{"compound": "rhombohedral RuMg2Al2Cu2", "space_group": "R-3m, no. 166", "method": "ML-r²SCAN", "highest plasma frequency [eV]": 5.6}
{"compound": "trigonal Na2La4Ni5Pd3", "space_group": "P-31m, no. 162", "method": "ML-r²SCAN", "highest plasma frequency [eV]": 2.7}
{"compound": "Sr2CoPt3Si4", "space_group": "P-4m2", "method": "ML-r²SCAN", "highest plasma frequency [eV]": 3.8}
{"compound": "hexagonal MgMoB4", "space_group": "P6/mmm, no. 191", "method": "ML-r²SCAN", "highest plasma frequency [eV]": 5.8}
{"compound": "rhombohedral MgNiAs", "space_group": "R-3m, no. 166", "method": "ML-r²SCAN", "highest plasma frequency [eV]": 4.6}
{"compound": "tetragonal Ca2FFe7", "space_group": "I41md, no. 109", "method": "ML-r²SCAN", "highest plasma frequency [eV]": 2.9}
{"compound": "tetragonal Bi5Pd7", "space_group": "I4mm, no. 107", "method": "ML-r²SCAN", "highest plasma frequency [eV]": 4.1}
{"compound": "orthorhombic Nb4CuSe3", "space_group": "Cmmm, no. 65", "method": "ML-r²SCAN", "highest plasma frequency [eV]": 3.5}
{"compound": "rhombohedral CaSr4V2", "space_group": "R-3m, no. 166", "method": "ML-r²SCAN", "highest plasma frequency [eV]": 1.7}
{"compound": "tetragonal YScN", "space_group": "P4/nmm, no. 129", "method": "ML-r²SCAN", "highest plasma frequency [eV]": 3.2}
{"compound": "rhombohedral In3Po2", "space_group": "R-3m, no. 166", "method": "ML-r²SCAN", "highest plasma frequency [eV]": 5.1}
{"compound": "monoclinic Mg6Sc5Al6Se2", "space_group": "C2/m, no. 12", "method": "ML-r²SCAN", "highest plasma frequency [eV]": 3.3}
{"compound": "orthorhombic Y2CoIrGa", "space_group": "Imm2, no. 44", "method": "ML-r²SCAN", "highest plasma frequency [eV]": 4.0}
{"compound": "monoclinic Sr5Sc5In3Pd6Au3", "space_group": "C2, no. 5", "method": "ML-r²SCAN", "highest plasma frequency [eV]": 2.8}
{"compound": "tetragonal Bi12Pt4Au", "space_group": "P4/m, no. 83", "method": "ML-r²SCAN", "highest plasma frequency [eV]": 3.9}
{"compound": "rhombohedral Al9ZnGa6Fe5Ni3", "space_group": "R3m, no. 160", "method": "ML-r²SCAN", "highest plasma frequency [eV]": 2.8}
{"compound": "rhombohedral Mg2GeCo9", "space_group": "R-3m, no. 166", "method": "ML-r²SCAN", "highest plasma frequency [eV]": 4.9}
{"compound": "orthorhombic La7Al4Ir", "space_group": "Cmmm, no. 65", "method": "ML-r²SCAN", "highest plasma frequency [eV]": 2.3}
{"compound": "Hf3Pd2AuZn3", "space_group": "P-62m", "method": "ML-r²SCAN", "highest plasma frequency [eV]": 4.9}
{"compound": "orthorhombic Hf2Fe2Ni", "space_group": "Immm, no. 71", "method": "ML-r²SCAN", "highest plasma frequency [eV]": 3.2}
{"compound": "VAlNi3", "space_group": "Cmcm", "method": "ML-r²SCAN", "highest plasma frequency [eV]": 3.6}
{"compound": "rhombohedral InZr2N2", "space_group": "R3m, no. 160", "method": "ML-r²SCAN", "highest plasma frequency [eV]": 4.6}
{"compound": "orthorhombic CuZrMoS4", "space_group": "Imma, no. 74", "method": "ML-r²SCAN", "highest plasma frequency [eV]": 1.6}
{"compound": "hexagonal CaCuIr", "space_group": "P-6m2, no. 187", "method": "ML-r²SCAN", "highest plasma frequency [eV]": 4.9}
{"compound": "monoclinic Ca8CdZn2", "space_group": "C2/m, no. 12", "method": "ML-r²SCAN", "highest plasma frequency [eV]": 2.6}
{"compound": "ScSn", "space_group": "P4/mmm", "method": "ML-r²SCAN", "highest plasma frequency [eV]": 5.2}
{"compound": "hexagonal Nb6V3S10", "space_group": "P-6m2, no. 187", "method": "ML-r²SCAN", "highest plasma frequency [eV]": 1.4}
{"compound": "Zr2Ni5P", "space_group": "Pbam", "method": "ML-r²SCAN", "highest plasma frequency [eV]": 2.5}
{"compound": "orthorhombic AgMg7Al5", "space_group": "Imm2, no. 44", "method": "ML-r²SCAN", "highest plasma frequency [eV]": 5.7}
{"compound": "trigonal FNdCu2As2", "space_group": "P-3m1, no. 164", "method": "ML-r²SCAN", "highest plasma frequency [eV]": 4.1}
{"compound": "tetragonal LaMg2AuNi", "space_group": "I4mm, no. 107", "method": "ML-r²SCAN", "highest plasma frequency [eV]": 5.1}
{"compound": "tetragonal Ba2CaSc2", "space_group": "P4/mbm, no. 127", "method": "ML-r²SCAN", "highest plasma frequency [eV]": 1.7}